Estimated by a model fitted to DFT

Pmmn CuTe(001) on I4/m Nb5Se4(100) | estimated r2SCAN+rVV10 | work of separation W_sep: 0.18 J/m²
yttrium dodecaboride (100) (Fm3̄m) deposited on TiIr₃(110) (Pm3̄m) | estimated r2SCAN+rVV10 | work of separation W_sep: 4.9 J/m²